Compound, Space group, System, Method, Remark, Donor level (0/+1) above Ev [eV]
indium titanate, Pnma, Sn_In center, ML-DFT-HSE06, further charges may be stable, 3.66
ZnGa2O4, Imma, interstitial Zn, ML-r2SCAN with HSE06 band edges, further charges may be stable, 3.35
fischesserite Ag3AuSe2, -, H_i center, ML-r2SCAN with HSE06 band edges, further charges may be stable, 0.88
Cs5KTi2O7, P21, V_O center, ML-DD-RSH-CAM, further charges may be stable, 4.98
Sr3Nb6Ge4O26, P-62m, Nb on Ge's site, ML-DFT-HSE06, further charges may be stable, 4.02
Al2Ti2O7, Fd-3m, Ti_Al center, ML-DD-RSH-CAM, further charges may be stable, 3.71
Ca9La3Bi9B2As2, P213, Bi on Ca's site, ML-DFT-HSE06, further charges may be stable, 0.54
arsenious oxide, P-1, F_O center, ML-DFT-HSE06, further charges may be stable, 2.40
Ba6Ca4Mg5Bi10, R32, Bi_Ba center, ML-r2SCAN+rVV10 with HSE06 band edges, further charges may be stable, 0.30
CsNaLi2AlH8, R3, Cu on Li's site, ML-r2SCAN with HSE06 band edges, further charges may be stable, 1.69
InAl3(BO3)4, R32, B on Al's site, ML-r2SCAN with HSE06 band edges, further charges may be stable, 1.42
Ba3Zr2O7, I4/mmm, La_Ba center, ML-DD-RSH-CAM, further charges may be stable, 5.78
distorted perovskite calcium hafnium sulfide, -, Nb_Hf center, ML-DD-RSH-CAM, further charges may be stable, 1.34
tungsten(IV) sulfide, P63/mmc, C_i center, ML-DFT-r2SCAN, further charges may be stable, 0.24
Sr2BN2F, Pnma, N_F center, ML-DFT-HSE06, further charges may be stable, 1.14
Ca3SeS2, P-3m1, La_Ca center, ML-r2SCAN with HSE06 band edges, further charges may be stable, 3.05
Li4Cu2SbP, Pmn21, P vacancy, ML-r2SCAN+rVV10 with HSE06 band edges, further charges may be stable, 0.80
Zn3SeS2, Fdd2, S_Zn center, ML-r2SCAN+rVV10 with HSE06 band edges, further charges may be stable, 0.60
Mg2TeSe, P3m1, Ag_Mg center, ML-r2SCAN+rVV10 with HSE06 band edges, further charges may be stable, 0.22
wurtzite-derived Zn3MoN4, -, V_Mo center, ML-r2SCAN with HSE06 band edges, further charges may be stable, 2.14
Sc2SnO4, P4122, interstitial H, ML-r2SCAN with HSE06 band edges, further charges may be stable, 1.77
CuZnGaSe3, Cm, Mg_Ga center, ML-DFT-HSE06, further charges may be stable, 0.01
Y3CuO6, "P-1, no. 2", Cu-site Tm, ML-DFT-HSE06, further charges may be stable; 4f levels left out, 0.51
Zn3BeSe4, I-42m, Ni on Zn's site, ML-DFT-HSE06, further charges may be stable, 0.01
Ta2Pd3Se8, Pbam, Ni_Ta center, ML-r2SCAN with HSE06 band edges, further charges may be stable, 0.42
Ba3Sc2P4, C2/c, P_Sc center, ML-r2SCAN+rVV10 with HSE06 band edges, further charges may be stable, 0.83
orthorhombic strontium bismuth niobium oxide, -, La_Sr center, ML-DD-RSH-CAM, further charges may be stable, 4.05
Ba6Mn5O16, Cmce, V_Mn center, ML-r2SCAN with HSE06 band edges, further charges may be stable, 1.17
Ag2BeSnS4, I-4, Sb_Sn center, ML-DFT-HSE06, further charges may be stable, 1.25
MgHfAs2, I-42d, Ga_Mg center, ML-r2SCAN with HSE06 band edges, further charges may be stable, 1.72
LBO, P21, Li_i center, ML-r2SCAN with HSE06 band edges, further charges may be stable, 7.24
magnesium wolframate, P2/c, N_O center, ML-r2SCAN with HSE06 band edges, further charges may be stable, 1.71